Estimated by a model fitted to DFT

## monoclinic HfO2, substitutional Ti on the Hf site next to H at an interstitial site
ML-estimated HSE06 results
fixed-charge binding energy for Ti_Hf(0) + H_i(+1) → Ti_Hf–H_i(+1): 0.2 eV